Machine-learning estimates, not calculations

Q: What does ML-predicted HSE06 give for Al on the Y site paired with Sc on the Y site in bixbyite Y2O3?
A: The fixed-charge binding energy for Al_Y(-1) + Sc_Y(-1) → Al_Y–Sc_Y(-2) is 0.14 eV.

Task: estimate the estimated r2SCAN result for interstitial O atoms with charge -2 in zinc-blende AlAs.
Answer: rate-limiting migration barrier 2.09 eV